Surrogate-model predictions

Task: estimate the surrogate r²SCAN+rVV10 result for Ir2P(100) [Fm-3m]/CuBSe2(101) [I-42d] (remark: this method failed a lab check: work of separation).
Answer: work of separation 2.16 J/m²